PdAlSr (#129) by ML-r2SCAN -> unscreened intraband plasma energy 4.98 eV
NiCr2TiO6 (R3) by ML-r2SCAN+U and HSE06 -> maximum thin-film energy harvesting figure of merit 4.19 GPa